Rough figures, taken from calculations and perturbed at random

Q: What does approximate HSE06 hybrid DFT give for a substitutional titanium impurity at the hafnium site next to a substitutional carbon impurity at the oxygen site in m-hafnia (remark: C_O–Ti_Hf(+6) may not be converged)?
A: The transition level above valence band (+6/+4) is 1.99 eV.

Q: What does approximate HSE06 hybrid DFT give for an oxygen–aluminum divacancy in rhombohedral perovskite LAO?
A: The transition level above valence band (-1/-2) is 4.23 eV.